Surrogate-model predictions

## P42/mnm MgF2(101) on P21 Te2O5(001)
ML-estimated r2SCAN+rVV10 results
work of separation per unit area: 1 J m-2